Estimated by a model fitted to DFT

Compound  Method  Remark  Work of separation [J/m²]
cubic Pd13Te3(111)/hexagonal Ta5N6(0001) interface  ML-predicted r2SCAN+rVV10  -  3.31
hexagonal Hf(10-10)/hexagonal Co(0001) interface  ML-predicted r2SCAN+rVV10  -  4.18
cubic NdHg(111)/cubic HoTl(110) interface  ML-predicted r2SCAN+rVV10  -  1.9
I4/mcm W2B(101) on Fm-3m PbTe(100)  ML-predicted r2SCAN+rVV10  this method failed a lab check: work of separation  2.02
Ca(111) coating on Mo2C(101) (ζ-Fe2N structure)  ML-predicted r2SCAN+rVV10  this method has passed no lab check, and failed one on pairs that react  2.43
monoclinic Nb2Se3(10-1)/cubic Rb2O(100) interface  ML-predicted r2SCAN+rVV10  this method failed a lab check: work of separation  0.46
orthorhombic TaVO5(100)/cubic CaS(100) interface  ML-predicted r2SCAN+rVV10  -  0.29
CuZn(110) coating on WSi2(110) (molybdenum disilicide structure)  ML-predicted r2SCAN+rVV10  this method has passed no lab check, and failed one on pairs that react  2.93
triclinic Mg2V2O7(001)/cubic BaSe(100) interface  ML-predicted r2SCAN+rVV10  -  0.51
tetragonal Bi2O2Te(103)/monoclinic Zn2V2O7(110) interface  ML-predicted r2SCAN+rVV10  -  0.75
C2/m CoGe(100) on Cmcm FeAl6(001)  ML-predicted r2SCAN+rVV10  -  3
cubic SrTl(110)/tetragonal FePt(100) interface  ML-predicted r2SCAN+rVV10  -  2.57
Fd-3m HfW2(100) on Pm-3n Nb3Te(110)  ML-predicted r2SCAN+rVV10  -  5.85
Cmcm ZrGe2(021) on I41md TaAs(103)  ML-predicted r2SCAN+rVV10  -  1.67
cubic Fe(100)/cubic LaMg3(110) interface  ML-predicted r2SCAN+rVV10  -  2.82
cubic FeCo(110)/tetragonal LaCuOSe(100) interface  ML-predicted r2SCAN+rVV10  this method failed a lab check: work of separation  1.84